Properties predicted by machine learning (not simulated directly)

ML Bi₂Se₃/Tl(101̄0) by ML-r2SCAN+rVV10 with HSE06 band edges (remark: this method failed a lab check) -> electron barrier -0.88 eV
CaAl₂O₄ in Pna2₁, O self-interstitial, in the growth environment that most promotes this defect by ML-r2SCAN with HSE06 band edges (remark: further charges may be stable) -> formation energy with Fermi level in mid gap 1.96 eV
Pd₂Au₃In₂ (112) in C2/m by ML-r2SCAN meta-GGA -> surface energy 0.88 J/m²
O in Pd at 800 K by ML-r2SCAN meta-GGA -> free energy of segregation to grain boundaries -0.51 eV
amorphous Ga15W18Te67 by ML-r2SCAN+rVV10 (remark: a learned potential made the glass) -> formation energy -0.13 eV/atom
YInIr₃Ru₂ in P6̄2m by ML-r2SCAN meta-GGA -> predicted band gap 0.00 eV
a-B₂O₃-K₂O-Ta₂O₅-Al₂O₃ (molar ratio 49:29:15:7) by ML-r2SCAN+rVV10 (remark: a learned potential made the glass) -> Young's modulus 34.6 GPa
TiNi2Ga on ZnS(001) by ML-r2SCAN meta-GGA -> interface energy 0.38 J/m²
amorphous Si60Mo23Mg17 oxide by ML-r2SCAN+rVV10 (remark: a learned potential made the glass) -> Young's modulus 61 GPa
MgPd(100) [Pm3̄m] deposited on CdSe(112̄0) [P6₃mc] by ML-r2SCAN+rVV10 with HSE06 band edges (remark: this method failed a lab check) -> electron barrier -0.05 eV
Cd5Se4S in R3m, interstitial Se by ML-r2SCAN with HSE06 band edges (remark: further charges may be stable) -> transition level above valence band (+1/0) 0.36 eV
HfRu/amorphous SiO₂ gate stack by ML-r2SCAN meta-GGA (remark: a learned potential made the glass; this method failed a lab check) -> effective work function 3.81 eV